Estimated by a model fitted to DFT

Fm-3m Co2FeAl(110) on I4/mcm V5Si3(110) | ML-estimated r2SCAN+rVV10 | ideal work of separation 4.8 J m-2